Estimates for ideal, clean interfaces

ML-r2SCAN+rVV10 predicts that a Cu(001)/diamond-structured C(111) stack (remark: this method failed its lab check) has an interfacial work of separation of 1.56 J/m². ML-r2SCAN+rVV10 gives HfB2(0001) grown on Na2Se(111) (remark: this method failed a lab check: work of separation) an interfacial work of separation of 1.12 J/m². ML-r2SCAN+rVV10 gives HoMg(100) grown on ScPtSb(110) (remark: this method failed a lab check: work of separation) an interfacial work of separation of 2.44 J/m². ML-r2SCAN+rVV10 predicts that Fm-3m NdTe(100) on P21/c La2SiO5(010) (remark: this method failed a lab check: work of separation) has an interfacial work of separation of 0.83 J/m².